Estimates, from a fitted model

# ML-estimated energy gap [electron-volts]; ML-estimated melting point [K]; ML-estimated formation enthalpy [eV/atom]
Cs₂GeTeBr₆: 1.69 766 -1.20
BaY0.97Mg0.03Si4N7 [P63mc]: 4.96 2275 -1.48
ordered KSnI₁.₅Br₁.₅ [#221]: 1.59 639 -1.13
CsGdMgTe₃: 2.47 1414 -1.43
Cd0.95Ca0.05S: 2.53 1593 -0.83
CaSF: 2.86 1293 -2.91
Ge₂SbS₂I₃ [#63]: 1.66 624 -0.30
Ga1.9In0.1S3: 3.04 1342 -1.01
CdGaAsS: 1.67 1383 -0.59
BaBiO(TaO4): 3.32 1678 -2.64
BiAsSe₃: 0.85 830 -0.21
Ba₂Cu₅LaS₆: 1.89 1460 -1.28
Nd₂S₀.₉₇N₀.₀₃O₂: 4.24 2288 -3.58
K₀.₀₆Na₀.₉₄FeI₄O₁₂: 2.51 750 -0.71
RbGd₀.₈₅Nd₀.₁₅O₂: 4.74 1960 -2.94
FeDy(SeO3)3: 2.64 999 -1.65
NaBiS6: 1.60 734 -0.40
PrDy3(SmO3)4 [C2/c]: 4.98 2377 -3.80
FeAg₀.₈K₀.₂O₂: 1.89 1377 -1.27
YbAgSb₂O₇: 3.02 1611 -1.97
Rb₂Sr₂C₃O₉: 6.37 1169 -2.30
EuBiW2S9: 1.45 1155 -0.78
K4Hf3Se13.16Te0.84: 1.81 1049 -1.11
Li₃V₀.₉₉Cu₀.₀₁O₄: 3.20 1297 -2.50